Surrogate-model predictions

[ML-estimated r2SCAN+rVV10] film of orthorhombic GeAsSe(001) on cubic ScNiSb(110): work of separation = 0.9 J/m²
[ML-estimated r2SCAN+rVV10] film of cubic Mo3Ga(111) on cubic Sr3SnO(100): work of separation = 2.2 J/m²
[ML-estimated r2SCAN+rVV10] film of bcc V(100) on monoclinic Hf2Te(001): work of separation = 2.3 J/m²
[ML-estimated r2SCAN+rVV10] film of monoclinic Ni3Sn4(001) on CsCl-type TlCl(110) (remark: this method failed a lab check: work of separation): work of separation = 0.6 J/m²
[ML-estimated r2SCAN+rVV10] film of L12 VIr3(110) on hexagonal Pt2Ge(10-10): work of separation = 4.2 J/m²
[ML-estimated r2SCAN+rVV10] Pm-3m TmTl(110) on P63mc CdSe(10-10) (remark: this method failed a lab check: work of separation): work of separation = 1.2 J/m²
[ML-estimated r2SCAN+rVV10] I4/m Nb4N5(001) on Fm-3m Ir(111): work of separation = 3.1 J/m²
[ML-estimated r2SCAN+rVV10] film of MAX-phase Zr2InN(0001) on tetragonal MoSi2(001): work of separation = 4.4 J/m²
[ML-estimated r2SCAN+rVV10] film of tetragonal Ta2Si(211) on fcc Al(100): work of separation = 3.4 J/m²
[ML-estimated r2SCAN+rVV10] Ga(010) on ZrO2(−111) (baddeleyite structure) (remark: this method failed a lab check: a work of adhesion's change between two substrates): work of separation = 0.9 J/m²
[ML-estimated r2SCAN+rVV10] film of trigonal CaMg2Sb2(0001) on rhombohedral RbDyO2(10-11): work of separation = 0.8 J/m²
[ML-estimated r2SCAN+rVV10] film of cubic CoSi2(110) on cubic KCl(110) (remark: this method failed a lab check: work of separation): work of separation = 0.4 J/m²
[ML-estimated r2SCAN+rVV10] film of fcc Al(100) on CsCl-type NdCd(100): work of separation = 2.2 J/m²
[ML-estimated r2SCAN+rVV10] film of body-centered tetragonal In(101) on cubic YPd3(111): work of separation = 2.3 J/m²
[ML-estimated r2SCAN+rVV10] film of cubic LuMg(110) on fcc Pt(111): work of separation = 5 J/m²
[ML-estimated r2SCAN+rVV10] film of rhombohedral Ni3C(11-23) on bcc Na(110): work of separation = 1.8 J/m²
[ML-estimated r2SCAN+rVV10] Pm-3m PrMg(100) on Fm-3m HfN(100): work of separation = 1.7 J/m²
[ML-estimated r2SCAN+rVV10] film of orthorhombic Ti3B4(001) on orthorhombic HfSi(001): work of separation = 3.1 J/m²
[ML-estimated r2SCAN+rVV10] film of orthorhombic PtGe2(010) on pyrite-type PdAs2(100): work of separation = 1.9 J/m²
[ML-estimated r2SCAN+rVV10] film of fcc Rh(111) on tetragonal Bi2O2Se(112) (remark: this method failed a lab check: work of separation): work of separation = 1.7 J/m²
[ML-estimated r2SCAN+rVV10] P63/mmc ZrNi3(10-10) on Cmcm YGe(001): work of separation = 3.1 J/m²
[ML-estimated r2SCAN+rVV10] P-31c Ti3O(0001) on R-3m YOF(0001) (remark: this method failed a lab check: work of separation): work of separation = 1.2 J/m²
[ML-estimated r2SCAN+rVV10] film of cubic Ca(110) on cubic Sc3InN(110): work of separation = 1.4 J/m²
[ML-estimated r2SCAN+rVV10] Pm-3m SrMg(100) on I4/mmm MoSi2(101): work of separation = 2.5 J/m²
[ML-estimated r2SCAN+rVV10] film of hexagonal Nb4AlC3(0001) on orthorhombic AuSn4(010): work of separation = 3 J/m²
[ML-estimated r2SCAN+rVV10] film of orthorhombic CuSbS2(001) on cubic BeSe(111)A: work of separation = 0.6 J/m²
[ML-estimated r2SCAN+rVV10] film of hexagonal TiB2(10-12) on tetragonal TaAs(001): work of separation = 4.1 J/m²
[ML-estimated r2SCAN+rVV10] film of CsCl-type PrHg(110) on tetragonal CuGaS2(110) (remark: this method failed a lab check: work of separation): work of separation = 1.8 J/m²
[ML-estimated r2SCAN+rVV10] P4/mmm CuAu(110) on P-31m Ta2N(0001): work of separation = 4.4 J/m²
[ML-estimated r2SCAN+rVV10] film of δ-Ni2Si(001) on fcc Rh(100): work of separation = 4.7 J/m²
[ML-estimated r2SCAN+rVV10] film of CsCl-type HoHg(110) on tetragonal K2MgH4(001) (remark: this method failed a lab check: work of separation): work of separation = 0.6 J/m²
[ML-estimated r2SCAN+rVV10] Fm-3m Yb(110) on Pnma Co2Si(100): work of separation = 3 J/m²